Estimates from a network trained on simulations for materials that may not exist (not first-principles results):

Crystal; Space group; System; Theory; γ_surf [J m-2]
PbBi30TcSe40S8; P1; (010) surface plane; ML-r²SCAN+rVV10; 0.39